ML estimates for real and hypothetical materials (not simulated directly):

| compound | theory | barrier height for holes going from the film to the substrate [eV] |
|---|---|---|
| monoclinic Nb2O5(001) covered by hexagonal BN(0001) | ML-r2SCAN+rVV10 with HSE06 band edges | 2.4 |
| orthorhombic SiSe2(100) covered by antifluorite Be2C(111) | ML-r2SCAN+rVV10 with HSE06 band edges | 2.4 |
| Pm-3m LaAlO3(100) on R-3c LaAlO3(01-12) | ML-r2SCAN+rVV10 with HSE06 band edges | -0.8 |
| rock-salt KF(100) covered by orthorhombic ScAlN2(010) [wurtzite (10-10)] | ML-r2SCAN+rVV10 with HSE06 band edges | 5.5 |